Surrogate-model predictions

According to surrogate r²SCAN+rVV10, CoPt(101) grown on Ti$_{2}$O$_{3}$(0001) has a separation work of 2.68 J m⁻².
At the surrogate r²SCAN+rVV10 level, Pt(110) grown on ZnO(11$\bar{2}$0) (remark: this method failed a lab check: work of separation) shows a separation work of 1.87 J m⁻².
According to surrogate r²SCAN+rVV10, Ba(110) on RuO2(101) (rutile structure) (remark: this method has passed no lab check, and failed one on pairs that react) has an ideal work of separation (W$_{sep}$) of 2.75 J m⁻².
At the surrogate r²SCAN+rVV10 level, Fm-3m Co2MnGe(100) on Fm-3m TiN(100) shows a separation work of 3.23 J m⁻².
At the surrogate r²SCAN+rVV10 level, W(110) deposited on TiO2-terminated SrTiO$_{3}$(001) (remark: this method failed a lab check: a work of adhesion's change between two substrates) shows an ideal work of separation (W$_{sep}$) of 2.07 J m⁻².
At the surrogate r²SCAN+rVV10 level, TmIn$_{3}$(100) grown on triclinic HfZrO$_{4}$(001) [baddeleyite (001)] (remark: this method failed a lab check: work of separation) shows a separation work of 1.51 J m⁻².
According to surrogate r²SCAN+rVV10, CuBS$_{2}$(110) grown on GeS(100) has a separation work of 0.38 J m⁻².
According to surrogate r²SCAN+rVV10, Ti(10$\bar{1}$0) grown on hexagonal NbN(10$\bar{1}$0) has a separation work of 4.63 J m⁻².
At the surrogate r²SCAN+rVV10 level, AlB2-type YSi$_{2}$(10$\bar{1}$0) grown on Cu$_{2}$S(101) (remark: this method failed a lab check: work of separation) shows a separation work of 1.18 J m⁻².
According to surrogate r²SCAN+rVV10, LaTaO$_{4}$(001) grown on CaTiO$_{3}$(100) has a separation work of 1.18 J m⁻².
At the surrogate r²SCAN+rVV10 level, FePd(101) grown on Mg$_{3}$Sb$_{2}$(10$\bar{1}$1) (remark: this method failed a lab check: work of separation) shows a separation work of 1.54 J m⁻².
According to surrogate r²SCAN+rVV10, TiSb$_{2}$(101) grown on MgF$_{2}$(110) (remark: this method failed a lab check: work of separation) has a separation work of 0.51 J m⁻².
According to surrogate r²SCAN+rVV10, MoSi$_{2}$(001) grown on Pd$_{2}$Si(10$\bar{1}$0) has a separation work of 3.41 J m⁻².
At the surrogate r²SCAN+rVV10 level, P-3m1 Ni2In3(10-10) grown on I222 Ag2BaSnSe4(010) (remark: this method failed a lab check: work of separation) shows a separation work of 1.17 J m⁻².
According to surrogate r²SCAN+rVV10, Ni(001) deposited on C-terminated WC(0001) (remark: this method has passed no lab check, and failed one on pairs that react) has an ideal work of separation (W$_{sep}$) of 6.43 J m⁻².
According to surrogate r²SCAN+rVV10, PtSe$_{2}$(0001) grown on GaP(110) (remark: this method failed a lab check: work of separation) has a separation work of 0.27 J m⁻².